Ba7HfNiSbS8 [P-1, no. 2]; ML-r2SCAN+rVV10; bulk elastic modulus: 47.5 GPa
LaCu2Si2 [I4/mmm, no. 139]; ML-r2SCAN; bulk elastic modulus: 113 GPa
Mg2SnGeP4 [P1]; ML-r2SCAN+rVV10; bulk elastic modulus: 67 GPa
Sr15Ca3Pd6Pt2 [P-1, no. 2]; ML-r2SCAN; bulk elastic modulus: 24.5 GPa
Cs8AgTl3In5Ga3 [R3c, no. 161]; ML-r2SCAN+rVV10; bulk elastic modulus: 14.4 GPa
YbMgTiGa4Pt5 [P-1, no. 2]; ML-r2SCAN; bulk elastic modulus: 138 GPa
SrPdAg6 [P4/mmm]; ML-r2SCAN; bulk elastic modulus: 77 GPa
Ca5V3Sb4P2 [Fmmm, no. 69]; ML-r2SCAN+rVV10; bulk elastic modulus: 55 GPa
Na4AlNH4 [R3m, no. 160]; ML-r2SCAN+rVV10; bulk elastic modulus: 27.8 GPa
CsTaTe3 [P-3, no. 147]; ML-r2SCAN; bulk elastic modulus: 17.8 GPa
Y2ZnGa2O7 [Pnnm]; ML-r2SCAN; bulk elastic modulus: 150 GPa
Sc2Pt4Sn3As [P-4m2]; ML-r2SCAN; bulk elastic modulus: 124 GPa
GaCu2B2Pd3 [R-3, no. 148]; ML-r2SCAN; bulk elastic modulus: 173 GPa
PbCrO4 [I4_1/amd, no. 141]; ML-r2SCAN; bulk elastic modulus: 73 GPa
Nb2V3Pt [P63/mmc]; ML-r2SCAN; bulk elastic modulus: 219 GPa
Sr2CaAl2P4 [C2/m, no. 12]; ML-r2SCAN+rVV10; bulk elastic modulus: 56 GPa
InThHf [I-42m, no. 121]; ML-r2SCAN; bulk elastic modulus: 83 GPa
Cs3K4Bi2Mo2 [Pnma, no. 62]; ML-r2SCAN+rVV10; bulk elastic modulus: 11.6 GPa
CaHf3Mn9Sb6P4 [P-6m2]; ML-r2SCAN; bulk elastic modulus: 72 GPa
CoNi4 [Cmmm, no. 65]; ML-r2SCAN; bulk elastic modulus: 221 GPa
Sc2SnGeSe5 [P21/c]; ML-r2SCAN+rVV10; bulk elastic modulus: 36.3 GPa
Mg7In4TeSe7S5 [P2_1, no. 4]; ML-r2SCAN; bulk elastic modulus: 41.0 GPa
Er2OBr2 [P-3m1, no. 164]; ML-r2SCAN+rVV10; bulk elastic modulus: 40.1 GPa
BaMn2O6 [P4/mmm, no. 123]; ML-r2SCAN; bulk elastic modulus: 109 GPa
CsYO2 [P4/nmm, no. 129]; ML-r2SCAN+rVV10; bulk elastic modulus: 57 GPa
Cs4Be3V5O16 [P1]; ML-r2SCAN+U+rVV10; bulk elastic modulus: 44.8 GPa
NiLiN2 [P6_3/mmc, no. 194]; ML-r2SCAN+rVV10; bulk elastic modulus: 139 GPa
Ca3Fe8BiO20 [Pbam, no. 55]; ML-r2SCAN+U; bulk elastic modulus: 143 GPa
NbCuZnIn [Pmmm]; ML-r2SCAN; bulk elastic modulus: 136 GPa
InRh4S8 [F-43m]; ML-r2SCAN; bulk elastic modulus: 77 GPa
Cd3W(H2PS3)8·4H2O [P1, no. 1]; ML-r2SCAN+rVV10; bulk elastic modulus: 14.4 GPa
La2Ni3CuAs4 [P-4m2, no. 115]; ML-r2SCAN; bulk elastic modulus: 118 GPa